Estimates, from a fitted model

# ML-estimated lattice constant a [Å]; ML-estimated thermal conductivity [W m⁻¹ K⁻¹]; ML-estimated incompressibility [gigapascals]
Sb2CuPt [Pm-3m] = 4.146 28.1 110
CoZnFe4Se8 [P-4] = 8.47 2.11 56
LaGa1.67Si0.33 [I4_1/amd] = 5.995 7.8 75
CaNiGe0.3Sn0.7H [P4/nmm] = 4.234 19.5 65
Ca4Re2N [Fd-3m] = 10.90 2.20 74
SmCuBeAs2 [P-3m1] = 4.007 3.41 80
La2Sn1.8Ti1.2ZnO10 [I4/mmm] = 5.427 1.79 150
SrSi3I [I4mm] = 5.672 8.1 40
Ba4Pd7Ge5 [I4/mmm] = 5.012 10.3 64
Rb3CeF6 [Fm-3m] = 8.30 1.14 30
La3GaO [Pm-3m] = 4.950 21.6 70
Sr2AlBrO3 [P4/nmm] = 3.954 2.44 90
K5ErCo2N12O24 [Pn-3] = 10.17 1.48 34
ZrBe13 [Fm-3c] = 8.94 55 130
KGe2Rh2 [I4/mmm] = 4.160 23.1 45
Ba5Ta2H2O9 [P6_3/mmc] = 7.05 1.66 79